Rough figures, taken from calculations and perturbed at random

| Crystal | Space group | Case | Theory | Remark | Result |
|---|---|---|---|---|---|
| m-zirconium oxide | - | germanium substituting for zirconium | approximate HSE06 | - | (+/0) CTL below the CBM 4.58 eV |
| zinc(II) sulfide | F-43m | vacancy-assisted diffusion of substitutional nitrogen on sulfur sites, zinc-blende, singly positive | approximate HSE06 | - | ΔEm for 3D migration 2.57 eV |
| scandium(III) oxide | Ia-3 | palladium interstitial migration, bixbyite, doubly positive, unpaired electrons: 2 | approximate r2SCAN | If the spin changes on the way, to 0 unpaired electrons, the barrier in r2SCAN could be as low as 1.37 eV; If the spin changes on the way, to 0 unpaired electrons, the barrier in HSE06 could be as low as 1.28 eV | ΔEm for 3D migration 1.65 eV |
| rhombohedral perovskite lanthanum aluminum oxide | - | defect pair of an aluminum monovacancy and calcium substituting for lanthanum | approximate HSE06 | - | binding energy of the complex (Ca(La)^{-} + V(Al)^{3-} → (Ca(La)–V(Al))^{4-}, > 0 is attractive) -0.05 eV |
| wurtzite aluminium nitride | - | defect pair of germanium substituting for aluminum and calcium substituting for aluminum | approximate HSE06 | - | (2+/+) CTL above the VBM -0.29 eV |
| YF3 | Pnma | Na migration by the interstitial mechanism, orthorhombic, charge +1 | approximate HSE06 | - | migration energy along [0 1 0] 1.31 eV |
| titanium(IV) oxide | P4_2/mnm | antimony interstitial migration, rutile, net charge +5 | approximate HSE06 | r2SCAN's barrier changed by -0.58 eV from the smaller supercell to the larger, so it may not be converged in the cell's size | migration barrier in the (0 0 1) plane 1.31 eV |
| InGaZnO4 | P2/m | W on In's site next to interstitial H, an ordered alloy | approximate HSE06 | at or just beyond a band edge in HSE06 | (2+/+) CTL below the CBM -0.34 eV |
| carbon | Fd-3m | defect pair of a phosphorus substitutional and a nitrogen substitutional | approximate HSE06 | - | binding energy of the complex (Fermi level in the middle of the gap, > 0 is attractive) -0.28 eV |
| 2H-tungsten(IV) sulfide | - | defect pair of a sulfur monovacancy and carbon substituting for sulfur | approximate HSE06 | - | (0/−) CTL above the VBM 0.93 eV |
| beta-gallia | - | defect pair of sulfur substituting for oxygen and aluminum substituting for gallium | approximate HSE06 | - | binding energy of the complex (Al(Ga)^{0} + S(O)^{2+} → (Al(Ga)–S(O))^{2+}, > 0 is attractive) 0.18 eV |
| β-Si3N4 | P63/m | Ge on Si's site next to Si on N's site | approximate HSE06 | Ge_Si–Si_N can rearrange into a lower defect | binding energy of the complex (Ge(Si)^{0} + Si(N)^{-} → (Ge(Si)–Si(N))^{-}, > 0 is attractive) 2.79 eV |